Surrogate-model predictions

- 4H-SiC, pair made of antisite Si on the C sublattice and a vacancy on the Si sublattice: ML-estimated HSE06 complex binding energy (energy released on pairing) for Si_C^{•} + V_Si^{×} + h⁺ -> (Si_C-V_Si)^{••} 3.52 eV
- monoclinic HfO2 [P21/c, monoclinic], pair made of Fe incorporated on the Hf sublattice and Sc incorporated on the Hf sublattice: ML-predicted HSE06 complex binding energy (energy released on pairing) for Fe_Hf^{•} + Sc_Hf′ -> (Fe_Hf-Sc_Hf)^{×} 0.35 eV